Machine-learning estimates, not calculations

formula; symmetry; case; method; result
ZB gallium arsenide; -; As-on-Ga antisite defect adjacent to the Cr interstitial (As_Ga–Cr_i); ML-hybrid DFT (HSE06); binding energy of the complex (> 0 is attractive) for neutral defects 0.91 eV
zinc-blende GaSb; F-43m; P on Ga's site next to Zn on Ga's site; ML-hybrid DFT (HSE06); binding energy of the complex (> 0 is attractive) for P_Ga^0 + Zn_Ga^-1 → (P_Ga–Zn_Ga)^-1 0.12 eV
wurtzite gallium nitride; #186; Ca substituting for Ga adjacent to a N self-interstitial (Ca_Ga–N_i); ML-predicted hybrid DFT (HSE06); binding energy of the complex (> 0 is attractive) for Ca_Ga^0 + N_i^+2 → (Ca_Ga–N_i)^+2 1.92 eV
4H-SiC; P63mc; Ag on Si's site next to Be on Si's site; surrogate hybrid DFT (HSE06); binding energy of the complex (> 0 is attractive) for Ag_Si^0 + Be_Si^0 → (Ag_Si–Be_Si)^0 0.99 eV
rutile germania; #136; Mn substituting for Ge adjacent to the H interstitial (Mn_Ge–H_i); surrogate hybrid DFT (HSE06); binding energy of the complex (> 0 is attractive) for Mn_Ge^0 + H_i^+1 → (Mn_Ge–H_i)^+1 0.17 eV
m-zirconium dioxide; -; Ca substituting for Zr adjacent to S substituting for O (CaZr–SO); ML-predicted hybrid DFT (HSE06); binding energy of the complex (> 0 is attractive) for Ca_Zr^-2 + S_O^0 → (Ca_Zr–S_O)^-2 0.33 eV
C; Fd-3m; Li on C's site next to interstitial H; surrogate hybrid DFT (HSE06); binding energy of the complex (> 0 is attractive) for Li_C^-1 + H_i^0 → (Li_C–H_i)^-1 4.16 eV
2H-aluminum nitride; -; Na interstitial adjacent to the Ni interstitial (Na_i–Ni_i); estimated hybrid DFT (HSE06); binding energy of the complex (> 0 is attractive) for Na_i^+1 + Ni_i^+1 → (Na_i–Ni_i)^+2 -0.39 eV
anatase titanium dioxide; -; La substituting for Ti adjacent to Mg substituting for Ti (LaTi–MgTi); surrogate hybrid DFT (HSE06); binding energy of the complex (> 0 is attractive) for n-type limit, EF = Ec -0.13 eV
cubic scandia; #206; Mo substituting for Sc adjacent to Zn substituting for Sc (MoSc–ZnSc); ML-estimated hybrid DFT (HSE06); binding energy of the complex (> 0 is attractive) for Mo_Sc^+2 + Zn_Sc^-1 → (Mo_Sc–Zn_Sc)^+1 0.81 eV
rutile tin dioxide; -; Mg substituting for Sn adjacent to the Li interstitial (Mg_Sn–Li_i); ML-estimated hybrid DFT (HSE06); binding energy of the complex (> 0 is attractive) for n-type limit, EF = Ec 1.38 eV
β-silicon nitride; #176; Y substituting for Si adjacent to the O interstitial (Y_Si–O_i); estimated hybrid DFT (HSE06); binding energy of the complex (> 0 is attractive) for Y_Si^+1 + O_i^0 → (Y_Si–O_i)^+1 1.39 eV
rhombohedral LAO; #167; As substituting for O adjacent to Si substituting for La (AsO–SiLa); ML-hybrid DFT (HSE06); binding energy of the complex (> 0 is attractive) for As_O^0 + Si_La^+1 → (As_O–Si_La)^+1 1.48 eV
hexagonal La2O3; P-3m1; C on La's site next to interstitial Na; ML-hybrid DFT (HSE06); binding energy of the complex (> 0 is attractive) for C_La^+2 + Na_i^+1 → (C_La–Na_i)^+3 0.49 eV
m-hafnia; -; As substituting for O adjacent to Lu substituting for Hf (AsO–LuHf); estimated hybrid DFT (HSE06); binding energy of the complex (> 0 is attractive) for As_O^+5 + Lu_Hf^-1 → (As_O–Lu_Hf)^+4 1.51 eV
cubic BAs; F-43m; As on B's site next to interstitial Co; estimated hybrid DFT (HSE06); binding energy of the complex (> 0 is attractive) for As_B^0 + Co_i^+1 → (As_B–Co_i)^+1 0.48 eV
cubic indium(III) oxide; -; Ca substituting for In adjacent to F substituting for O (CaIn–FO); estimated hybrid DFT (HSE06); binding energy of the complex (> 0 is attractive) for Ca_In^-1 + F_O^+1 → (Ca_In–F_O)^0 0.73 eV
cubic yttria; -; Al substituting for Y adjacent to Sr substituting for Y (AlY–SrY); ML-predicted hybrid DFT (HSE06); binding energy of the complex (> 0 is attractive) for neutral defects 0.94 eV
HZO; #7; Zn substituting for Hf adjacent to a vacancy on the Hf sublattice (ZnHf–VHf), alloy with ordered site occupancy; ML-hybrid DFT (HSE06); binding energy of the complex (> 0 is attractive) for Fermi level at the host's own trapped hole's level 1.1 eV
alpha-aluminum oxide; -; K substituting for Al adjacent to Mn substituting for Al (KAl–MnAl); ML-hybrid DFT (HSE06); binding energy of the complex (> 0 is attractive) for K_Al^-2 + Mn_Al^0 → (K_Al–Mn_Al)^-2 0.64 eV
alpha-quartz SiO2; P3221; Nb on Si's site next to interstitial O; ML-predicted hybrid DFT (HSE06); binding energy of the complex (> 0 is attractive) for neutral defects 2.94 eV
h-BN; -; pair made of Zn incorporated on the B sublattice and Zn incorporated on the B sublattice; ML-hybrid DFT (HSE06); binding energy of the complex (> 0 is attractive) for Zn_B^0 + Zn_B^0 → (Zn_B–Zn_B)^0 0.7 eV
magnesium oxide; #225; Ga substituting for Mg adjacent to the vanadium interstitial; ML-hybrid DFT (HSE06); binding energy of the complex (> 0 is attractive) for Ga_Mg^+1 + vanadium_i^0 → (Ga_Mg–vanadium_i)^+1 0.91 eV
germanium-I; -; lattice vacancy adjacent to the Na interstitial (V_Ge–Na_i); surrogate hybrid DFT (HSE06); binding energy of the complex (> 0 is attractive) for V_Ge^-4 + Na_i^+1 → (V_Ge–Na_i)^-3 1.51 eV